These calculated values have been blurred a little, so none is exact.

With exchange and correlation described by approximate r2SCAN+rVV10 with HSE06 band edges, the valence-band edge of NaHF2 above that of RuSi for the NaHF2 (01-12) (R-3m)/RuSi (100) (P213) interface is about -5.36 eV.
Our approximate r2SCAN+rVV10 with HSE06 band edges estimate of the valence-band edge of GeSe above that of MgO for Pnma GeSe(100) on Fm-3m MgO(100) is about 1.4 eV.
Turning to the WSe2 (0001) (P63/mmc)/GaP (100) (F-43m) interface, the approximate r2SCAN+rVV10 with HSE06 band edges valence-band edge of WSe2 above that of GaP amounts to -0.1 eV.
For the valence-band edge of ZnO above that of Zr3GeO8 for the ZnO (10-10) (P63mc)/Zr3GeO8 (001) (I-42m) interface, the approximate r2SCAN+rVV10 with HSE06 band edges value is about 1.62 eV.
Property: valence-band edge of Si2CN4 above that of InSb; system: Aea2 Si2CN4(100) on F-43m InSb(100); approximate r2SCAN+rVV10 with HSE06 band edges value: -2.23 eV.
The approximate r2SCAN+rVV10 with HSE06 band edges data give the valence-band edge of BAs above that of CaF2 for the BAs (110) (F-43m)/CaF2 (111) (Fm-3m) interface as 6.35 eV.
The valence-band edge of InSe above that of SrBr2 for the InSe (0001) (P-6m2)/SrBr2 (100) (P4/n) interface, according to approximate r2SCAN+rVV10 with HSE06 band edges, is about 1.24 eV.
Turning to the CuAlSe2 (101) (I-42d)/K3Bi (10-10) (P63/mmc) interface, the approximate r2SCAN+rVV10 with HSE06 band edges valence-band edge of CuAlSe2 above that of K3Bi amounts to -1.38 eV.
The approximate r2SCAN+rVV10 with HSE06 band edges value of the valence-band edge of Bi2Te3 above that of Ba4Ta2O9 for R-3m Bi2Te3(0001) on P63/m Ba4Ta2O9(0001) is 0.0 eV.
For the KAgO (110) (I4/mmm)/TiO2 (101) (P42/mnm) interface, the valence-band edge of KAgO above that of TiO2 expected from approximate r2SCAN+rVV10 with HSE06 band edges is -0.16 eV.
In the approximate r2SCAN+rVV10 with HSE06 band edges description of Fm-3m MgSe(100) on I-42d CaGeN2(001), the valence-band edge of MgSe above that of CaGeN2 is 0.42 eV.
Applied to C2/m AlWO4(20-1) on Pnnm RuSb2(010), approximate r2SCAN+rVV10 with HSE06 band edges gives the valence-band edge of AlWO4 above that of RuSb2 as -1.98 eV.
[approximate r2SCAN+rVV10 with HSE06 band edges] The valence-band edge of MgSiAs2 above that of Cu2ZnSiTe4 for I-42d MgSiAs2(001) on I-42m Cu2ZnSiTe4(001) is -0.08 eV.
